# Properties predicted by machine learning for possibly hypothetical materials (not calculations)

yttrium hafnium vanadium nitride (YHf2V2N2) (space group P6_3/mmc)
functional: ML-GGA-PBEsol
K0: 172 GPa